Output of a DFT surrogate for known or invented materials.

Compound; Functional; Remark; Formation energy [eV/atom]
melt-quenched amorphous Si0.72Sr0.28O1.72; ML-r2SCAN; a learned potential made the glass; -3.04
amorphous Al55Si34Sr11 oxide; ML-r2SCAN; a learned potential made the glass; -3.10
amorphous Ge36Ga17Te18Se29; ML-r2SCAN+D3; a learned potential made the glass; -0.16
melt-quenched amorphous As0.54Ga0.37Se0.09; ML-r2SCAN+D3; a learned potential made the glass; -0.34
amorphous In13Ge11Te76; ML-r2SCAN+D3; a learned potential made the glass; -0.05
amorphous Sb20Te56S24; ML-r2SCAN+D3; a learned potential made the glass; -0.01
melt-quenched amorphous Te0.29As0.24Se0.22Ge0.16Fe0.09; ML-r2SCAN+D3; a learned potential made the glass; -0.07
amorphous Si58Ti36Be6 oxide; ML-r2SCAN; a learned potential made the glass; -2.95
melt-quenched amorphous Se0.78Sb0.15Si0.07; ML-r2SCAN+D3; a learned potential made the glass; -0.09
melt-quenched amorphous Se0.74Sb0.21Te0.05; ML-r2SCAN+D3; a learned potential made the glass; -0.03
melt-quenched amorphous Se0.63Sb0.22Pb0.09As0.06; ML-r2SCAN+D3; a learned potential made the glass; -0.17
melt-quenched amorphous silicon yttrium oxynitride (Y/(Si+Y) = 0.44, N/(N+O) = 0.05); ML-r2SCAN; a learned potential made the glass; -3.21
melt-quenched amorphous Se0.44Ge0.26Si0.17Sb0.13; ML-r2SCAN+D3; a learned potential made the glass; -0.12
melt-quenched amorphous Si0.94Ba0.06O1.94; ML-r2SCAN; a learned potential made the glass; -2.94
amorphous Se84Mg16 oxynitride with 30% N; ML-r2SCAN; a learned potential made the glass; -1.28
amorphous Ta64Si36 oxide; ML-r2SCAN; a learned potential made the glass; -2.92
melt-quenched amorphous silicon lanthanum yttrium oxynitride (La/(Si+La+Y) = 0.3, Y/(Si+La+Y) = 0.12, N/(N+O) = 0.36); ML-r2SCAN; a learned potential made the glass; -2.58
amorphous Si72Al15La13 oxynitride with 22% N; ML-r2SCAN; a learned potential made the glass; -2.59
melt-quenched amorphous Se0.65Ge0.18As0.17; ML-r2SCAN+D3; a learned potential made the glass; -0.11
melt-quenched amorphous Se0.57As0.19Ge0.17Al0.07; ML-r2SCAN+D3; a learned potential made the glass; -0.21
amorphous Al65Mg29Si6 oxide; ML-r2SCAN; a learned potential made the glass; -3.04
amorphous Si53Y47 oxide; ML-r2SCAN; a learned potential made the glass; -3.34
melt-quenched amorphous La0.55Si0.4Sr0.05O1.68; ML-r2SCAN; a learned potential made the glass; -3.43
melt-quenched amorphous silicon yttrium oxynitride (Y/(Si+Y) = 0.18, N/(N+O) = 0.07); ML-r2SCAN; a learned potential made the glass; -2.89
melt-quenched amorphous Te0.51As0.22Ge0.19S0.08; ML-r2SCAN+D3; a learned potential made the glass; 0.05
melt-quenched amorphous Si0.61Sr0.23Al0.08Sc0.08O1.69; ML-r2SCAN; a learned potential made the glass; -3.12
melt-quenched amorphous As0.45Te0.42Sb0.13; ML-r2SCAN+D3; a learned potential made the glass; 0.10
melt-quenched amorphous S0.47Sb0.29Ga0.24; ML-r2SCAN+D3; a learned potential made the glass; -0.40
amorphous Si62Se38; ML-r2SCAN+D3; a learned potential made the glass; -0.26
melt-quenched amorphous silicon tantalum oxynitride (Ta/(Si+Ta) = 0.13, N/(N+O) = 0.28); ML-r2SCAN; a learned potential made the glass; -2.28
amorphous As27Sb6Ge12Te47Se8; ML-r2SCAN+D3; a learned potential made the glass; 0.07
melt-quenched amorphous silicon titanium oxynitride (Ti/(Si+Ti) = 0.07, N/(N+O) = 0.14); ML-r2SCAN; a learned potential made the glass; -2.61